Formula  Symmetry  Case  Theory  Result
tetragonal TlInTe2 (110) surface  No. 140  -  an ML model of the study of adsorption in HSE06+D4 (starting from r2SCAN+rVV10's structures)  adsorption energy E_ads of CO calculated using HSE06 with the D4 dispersion correction -0.18 eV
tetragonal NbCuAuIn (112) surface  No. 119  -  ML-RPBE  RPBE ΔE_ads(*O) -1.11 eV
tetragonal La3Hf8Zr4Se24 (111) surface  No. 129  -  ML-RPBE  energy of adsorption of CH3 (GGA-RPBE) 0.21 eV
monoclinic HfNbTe4 (010) surface  No. 8  -  an ML model of the study of adsorption in HSE06+D4 (starting from r2SCAN+rVV10's structures)  adsorption energy ΔE_H calculated with HSE06+D4 -0.40 eV
monoclinic Ti3Mg2MoB4 (10-1) surface  No. 10  -  ML-r²SCAN  E_ads of CO (r2SCAN) -2.68 eV
triclinic NiC3O3S (001) surface  No. 2  -  an ML model of the study of adsorption in HSE06+D4 (starting from r2SCAN's structures)  adsorption energy ΔE_N calculated with HSE06+D4 2.14 eV
tetragonal PaC2 (001) surface  No. 139  -  ML-r²SCAN  r²SCAN ΔE_ads(O) -0.97 eV
monoclinic Mg5ZrN4 (100) surface  No. 12  -  ML-RPBE  RPBE ΔE_ads(*N) -0.97 eV
orthorhombic Fe2CoNi5 (211) surface  No. 55  -  ML-RPBE  RPBE ΔE_ads(*N) 0.09 eV
orthorhombic CuSbSe (105) surface  No. 62  -  ML-r²SCAN  r²SCAN ΔE_ads(H) -0.10 eV
orthorhombic Co3Ga2Ge (011) surface  No. 51  -  ML-RPBE  RPBE ΔE_ads(*N) 0.24 eV
orthorhombic Ni3P2O8 (111) surface  No. 64  -  an ML model of the study of adsorption in HSE06+D4 (starting from r2SCAN's structures)  adsorption energy E_ads of CO calculated using HSE06 with the D4 dispersion correction -0.84 eV
monoclinic Ba2B2O5 (001) surface  No. 14  -  ML-RPBE  energy of adsorption of CO (GGA-RPBE) -0.12 eV
cubic Rb8SnSb4 (111) surface  No. 227  -  ML-r²SCAN  r²SCAN ΔE_ads(H) 0.07 eV
hexagonal LaMgIn (11-21) surface  No. 189  -  ML-r²SCAN  r²SCAN ΔE_ads(H) -0.97 eV
PdCuAl5  P4/mmm  (001) surface  an ML model of the study of adsorption in HSE06 (starting from r2SCAN's structures)  chlorine adsorption energy calculated with the HSE06 hybrid functional -1.43 eV